# Values estimated by a neural network for real and hypothetical materials

ML-r2SCAN+rVV10 predicts that monoclinic CsY3Ga2Te4 (#10) has a K_0 of 33 GPa.
ML-r²SCAN gives rhombohedral Ra3La(BO3)3 (#148) (remark: without LO-TO splitting) a highest-frequency Γ mode without LO–TO splitting of 1269 cm⁻¹.
ML-r2SCAN+U gives tetragonal Cu2Be7O9 (#117) a hole effective mass m_h* of 3 m_0.
ML-r²SCAN gives cubic Pd3In (#221) a shear modulus of elasticity of 41 GPa.
ML-r²SCAN gives orthorhombic Tc3Ge(010) surface (#63) an E_vac − E_F of 4.6 eV.
ML-r²SCAN gives TiN deposited on Ge (111) an interfacial energy σ of 1.8 J/m2.
ML-r2SCAN+rVV10 gives non-crystalline 40.2ZrO2–37.8TiO2–11.6Al2O3–10.4Ta2O5 (mol%) (remark: a learned potential made the glass) a density (d) of 5.2 g/cc.
ML-r²SCAN gives a neutral Pd vacancy in gamma-Pd2Zn11 (at the Pd-rich extreme) a defect formation enthalpy ΔH_f of 1.8 eV.
ML-r²SCAN gives Sr2BiAlO6 (Fm-3m) a ΔE_f of -2.5 eV per atom.
ML-r2SCAN+rVV10 with HSE06 band edges predicts that a TaC (100) [Fm-3m]/K2O (110) [Fm-3m] stack, fit 3 (remark: this method failed a lab check) has an electron injection barrier of 0.6 eV.
ML-r2SCAN+rVV10 gives monoclinic Pb2CdO2Cl2 (#12) a shear modulus of elasticity of 16 GPa.
ML-r2SCAN+rVV10 predicts that amorphous Si75Al13Y12 oxide (remark: a learned potential made the glass) has a formation energy of -3.1 eV per atom.
ML-r2SCAN with hybrid band edges predicts that a-GaO1.09N0.27 on 4H-SiC (remark: a learned potential made the glass; this method failed a lab check) has a conduction band offset (Ga1O1.09N0.27 minus 4H-SiC) of -1.2 eV.
ML-r2SCAN+rVV10 predicts that LiAsTeO6 (P21/m) has a predicted band gap E_g of 2.2 eV.
ML-r2SCAN+rVV10 predicts that In2S5 (2L) (remark: this method failed a lab check) has a separation energy per unit area of 0.38 J/m2.
ML-HSE06 gives trigonal La2RuIr5 (#164) a predicted band gap E_g of 0.0 eV.
ML-r²SCAN gives cubic AgPd3O4 (#223) a ΔE_f of -0.5 eV per atom.
ML-r²SCAN predicts that orthorhombic Hf2Mn5B4 (#69) has an unscreened plasma frequency of 2.7 eV.
ML-r2SCAN+rVV10 gives monoclinic Rb3TiSe3 (#12) a K_0 of 20 GPa.
an ML model of a dielectric-dependent hybrid with spin–orbit coupling predicts that the BiGaO3/Ba0.5Ca0.5Sn0.25Ge0.75O3 interface grown on KNbO3(001) (remark: this method failed a lab check) has a conduction band step from BiGaO3 to Ba0.5Ca0.5Sn0.25Ge0.75O3 of -1.7 eV.
ML-r2SCAN+U gives triclinic Cs4FeO3 (#2) (remark: without LO-TO splitting) a highest-frequency Γ mode without LO–TO splitting of 582 cm⁻¹.
ML-r²SCAN gives an Al3Be electrode on a-HfO2 (remark: a learned potential made the glass) an unrelaxed work of separation of 2.3 J/m2.
ML-r²SCAN predicts that ZrAg2Si2 (I4/mmm) has a ΔE_f of -0.2 eV per atom.
ML-r2SCAN+rVV10 predicts that amorphous Te oxynitride with 71% N (remark: a learned potential made the glass) has a density (d) of 5.0 g/cc.